A fitted model's guesses for possibly hypothetical materials (not first-principles results).

compound	symmetry	method	estimated Eg [eV]
intermetallic ScTi₉CrIn	P-42₁m, No. 113	ML-HSE06 hybrid DFT	0.00
cesium thallium manganese bromide Cs₂TlMnBr₆	Fm-3m, No. 225	ML-HSE06 hybrid DFT	0.00